Estimated by a model fitted to DFT

Task: estimate the estimated r2SCAN+rVV10 result for P31c Si3N4(10-10) on Pnma SrTa2O6(100).
Answer: interface separation energy 2.59 J m⁻²

Q: What does estimated r2SCAN+rVV10 give for Nb₃Se₄(112̄0) [P6₃/m] deposited on ThS₂(001) [Pnma] (remark: this method failed a lab check: work of separation)?
A: The interface separation energy is 0.77 J m⁻².

Task: estimate the estimated r2SCAN+rVV10 result for GaN(110) [F4̄3m] deposited on HgCdTe₂(112) [P4̄m2] [zincblende (110)].
Answer: interface separation energy 0.86 J m⁻²

Task: estimate the estimated r2SCAN+rVV10 result for C(0001) [P6₃/mmc] deposited on In₄Se₃(100) [Pnnm] (remark: this method failed a lab check: work of separation).
Answer: interface separation energy 0.3 J m⁻²

Q: What does estimated r2SCAN+rVV10 give for I4/m Ti5Se4(100) on Pm-3m ErMg(111)?
A: The interface separation energy is 1.71 J m⁻².

Task: estimate the estimated r2SCAN+rVV10 result for Ir₂P(100) [Fm3̄m] deposited on PrMg(111) [Pm3̄m].
Answer: interface separation energy 4.34 J m⁻²

Q: What does estimated r2SCAN+rVV10 give for Be(0001) [P6₃/mmc] deposited on Sr₃P₂O₈(0001) [R3̄m] (remark: this method failed a lab check: work of separation)?
A: The interface separation energy is 0.4 J m⁻².

Task: estimate the estimated r2SCAN+rVV10 result for Pd(100) [Fm3̄m] deposited on TiIr₃(111) [Pm3̄m].
Answer: interface separation energy 4.4 J m⁻²

Q: What does estimated r2SCAN+rVV10 give for Nb₄O₅(100) [P4₂/nmc] deposited on AgScO₂(011̄2) [R3̄m] (remark: this method failed a lab check: work of separation)?
A: The interface separation energy is 1.84 J m⁻².

Task: estimate the estimated r2SCAN+rVV10 result for Au(100) [Fm3̄m] deposited on Mo(100) [Im3̄m].
Answer: interface separation energy 3.57 J m⁻²

Q: What does estimated r2SCAN+rVV10 give for TiSi₂(001) [Fddd] deposited on SrIn₂P₂(0001) [P6₃/mmc] (remark: this method failed a lab check: work of separation)?
A: The interface separation energy is 1.85 J m⁻².

Q: What does estimated r2SCAN+rVV10 give for Fd-3m LiGa(110) on Fd-3m MgCu2(111)?
A: The interface separation energy is 2.24 J m⁻².

Q: What does estimated r2SCAN+rVV10 give for Cd(0001) [P6₃/mmc] deposited on B₆O(0001) [R3̄m] (remark: this method failed a lab check: work of separation)?
A: The interface separation energy is 1.77 J m⁻².

Task: estimate the estimated r2SCAN+rVV10 result for Mo₅Si₃(101) [I4/mcm] deposited on CaO₂H₂(0001) [P3̄m1] (remark: this method failed a lab check: work of separation).
Answer: interface separation energy 0.79 J m⁻²

Task: estimate the estimated r2SCAN+rVV10 result for LaSe(100) [Fm3̄m] deposited on HfSiS(001) [P4/nmm].
Answer: interface separation energy 0.97 J m⁻²

Task: estimate the estimated r2SCAN+rVV10 result for MoB₂(101̄4) [R3̄m] deposited on MoP₂(111) [Cmc2₁].
Answer: interface separation energy 2.78 J m⁻²